Predictions of a model fitted to DFT for materials that may not exist (not calculations).

Calculations on a-SiO2-Y2O3-Ta2O5 (molar ratio 61.1:25.7:13.2) with ML-r²SCAN (remark: a learned potential made the glass) yield a formation energy of -3.25 eV per atom.
With ML-BEEF-vdW, on RPBE's structures, we obtain for the (100) facet of monoclinic In4BeO7 (C2/c, monoclinic) a CH3 adsorption energy (BEEF-vdW) of 0.56 eV.
With ML-r²SCAN, we obtain for tetragonal BiGaNi2Zr2 (I-42d, tetragonal) an E_form of -0.62 eV per atom.
Calculations on a-Se61Si39 with ML-r2SCAN with HSE06's shift (remark: a learned potential made the glass; this method failed a lab check) yield an estimated optical band gap Eg from the Tauc plot of 2.48 eV.
Calculations on HfGa on amorphous ZrO2 with ML-r²SCAN (remark: a learned potential made the glass) yield a work of adhesion Wad for rigid separation of 2.80 J/m².
With ML-r²SCAN, we obtain for the (111) facet of tetragonal Ru3Ge (P-4m2, tetragonal) a surface energy σ of 2.05 J/m².
With ML-r2SCAN+rVV10, we obtain for a Ba3SnO(110)/Pb2ZnO3(001) [C2/c] junction (remark: this method failed a lab check) a work of interfacial separation of 0.85 J/m².
With ML-r2SCAN and r2SCAN+rVV10, we obtain for trigonal In4CdCa3As4Se4 (P3m1, trigonal) an optical dielectric constant of 8.6.
With ML-r2SCAN+rVV10, we obtain for a KHgF3(100)/NiMnSb(111) junction (remark: this method failed a lab check) a work of interfacial separation of 2.88 J/m².
Calculations on a substitutional As impurity at the Ge site (As_Ge) in γ-Sr2GeSe4 with ML-r2SCAN+rVV10 with HSE06 band edges (remark: further charges may be stable) yield a (0/-) charge transition level above the VBM of 1.96 eV.
Calculations on Ta(110) on SrSnO3(001) (orthorhombic perovskite structure) with ML-r2SCAN+rVV10 with HSE06 band edges yield an electron injection barrier of -0.20 eV.
With ML-r²SCAN, we obtain for Rh2NiO4 (I41/a) (at 300 K) a monoisotopic lattice thermal conductivity of 30.3 W/mK.